Approximate values from a learned model (not calculations):

Zr-Ag compound Zr2Ag in No. 129 / ML-r²SCAN / ρ_calc 7.61 g/cc
Pt15GeB16 in Cm / ML-r²SCAN / cohesive energy (E_coh) 6.05 eV atom⁻¹
calcium palladium copper antimonide Ca2PdCuSb2 in No. 187 / ML-r2SCAN+rVV10 / first (lowest) plasmon energy 12.5 eV
Na3CuI4 in I-42m / ML-r2SCAN+rVV10 / CB1–CB2 separation 1.21 eV
Co-Ni-Cu compound Co2Ni5Cu in No. 71 / ML-r²SCAN / reflectivity (650 nm) 69.2 %
Y2RhIrB2N2 in P-4m2 / ML-r²SCAN / C66 148.7 GPa
Al0.75Ga0.25As0.5625Sb0.4375/In0.8125Al0.1875As heterostructure, coherently strained to (001)-oriented InP / ML-HSE06 + spin-orbit coupling / predicted E_g(second layer) 0.75 eV
potassium lead aluminum fluoride KPbAlF6 in No. 43 / ML-r2SCAN + spin-orbit coupling / band gap E_g including spin-orbit coupling (r2SCAN) 5.40 eV